compound  symmetry  method  result
NiAl(110)–PbO(001) interface  -  ML-r²SCAN+rVV10 with HSE06 band edges  n-type SBH 0.8 eV
SrCdGa4O8  Imm2  ML-r²SCANh  ion-clamped dielectric constant 3.3